However they are worded, all statements below give machine-learned estimates of the named method's results, not calculations or measurements. Some random noise has been added.

The ML-HSE06 data give the binding energy (positive if they attract) (between neutral defects) for a complex of tellurium incorporated on the arsenic sublattice and ruthenium in an interstitial position in GaAs as about -0.1 eV.
Note that the ML-HSE06 binding energy E$_{b}$ (neutral pair from neutral constituents, positive if bound) for a Br-for-O substitution next to a Fe-for-Ge substitution in rutile GeO$_{2}$ (P4$_{2}$/mnm, no. 136) is about 4.00 eV.
Result for the Zrᵢ-F_O associate in rhombohedral LaAlO₃, ML-HSE06 level, binding energy of the complex for neutral defects (energy cost of separating the pair): -0.23 eV.
For a system consisting of Si-site Re next to Si-site B (ReSi–BSi) in 4H-silicon carbide, the ML-HSE06 binding energy Eb (neutral defects, isolated defects minus complex) is 0.76 eV.
The ML-HSE06 value of the binding energy (positive if they attract) (between neutral defects) for a defect pair of a Sb substitutional on O and a Mo interstitial in rutile SnO2 (P42/mnm) is 0.4 eV.
Turning to a W dopant on a Ga site paired with a Cl interstitial defect in GaSb, the ML-HSE06 pair binding energy (positive means attraction) for neutral defects amounts to 1.26 eV.
Going by ML-HSE06, the neutral complex binding energy for a complex of one tellurium atom in place of a host S atom and a single aluminum adatom at nearest-neighbour separation in monolayer MoS2 should be about 0.6 eV.
The pair binding energy (energy of the isolated neutral defects minus that of the neutral pair) that ML-HSE06 assigns to the iron adatom immediately neighbouring bismuth substituting for S in monolayer MoS2 is 1.8 eV.
With exchange and correlation described by ML-HSE06, the Eb for neutral defects (> 0 is attractive) for the Cu–vacancy complex (Cu_Si–Va_Hf) in hafnon (HfO4Si) is 0.9 eV.
The predicted binding energy of the complex for neutral pair from neutral constituents (isolated defects minus complex) for a defect pair of an interstitial ruthenium atom and a chlorine dopant on an oxygen site (Ru_i–Cl_O) in cuprite Cu2O, using ML-HSE06, is 1.0 eV.
For the tantalum-carbon pair (Ta_i–C_La) in hexagonal lanthanum oxide, we find the ML-HSE06 binding energy of the complex for neutral defects (positive = bound) to be 4.5 eV.
For a vacancy of Ce next to interstitial Sc in ceria (CeO2) (Fm-3m), the association energy (neutral pair from neutral constituents, positive means attraction) expected from ML-HSE06 is about 7.8 eV.
ML-HSE06 E$_{b}$ (positive = bound) for neutral defects for hydrogen at the selenium position neighboring vanadium in an interstitial position in 2H-tungsten(IV) selenide (P6$_{3}$/mmc, No. 194): about 2.4 eV.
Modelling a ruthenium interstitial defect neighboring carbon replacing calcium in cubic CaF₂ with ML-HSE06, one finds that the Eb (energy cost of separating the pair) for neutral pair from neutral constituents is 5.3 eV.
Evaluating the pair binding energy (neutral pair from neutral constituents, positive if bound) for a S atom occupying a P lattice site neighboring Fe in an interstitial position in gallium phosphide with ML-HSE06 gives about 0.33 eV.
Using ML-HSE06, we find that the association energy for neutral pair from neutral constituents (positive = bound) for boron incorporated on the aluminum sublattice neighboring silicon incorporated on the aluminum sublattice (B_Al–Si_Al) in rhombohedral perovskite AlLaO3 is 1.2 eV.
